Estimates, from a fitted model

For each compound: ML-estimated index of refraction; ML-estimated average volume per atom [Å³ per atom]
Rb0.98Cs0.02I is 1.65 49.5
BaLa$_{7}$Mg$_{5}$Ta$_{3}$Te$_{24}$ is 3.41 31.6
H$_{8}$MoN$_{2}$F$_{6}$ is 1.50 8.85
K$_{3}$Eu$_{2}$Hg$_{3}$I$_{13}$ is 2.01 42.9
AgAsC$_{2}$N$_{2}$Cl$_{2}$F$_{6}$ is 1.58 16.98
NaInH2CO5 is 1.62 10.69
BeSiO$_{3}$ is 1.61 10.26
Mn$_{0.98}$Fe$_{0.01}$Sn$_{0.97}$Sc$_{0.04}$Rh$_{1.8}$Pt$_{0.2}$O$_{6}$ (R$\bar{3}$, No. 148) is 2.58 11.32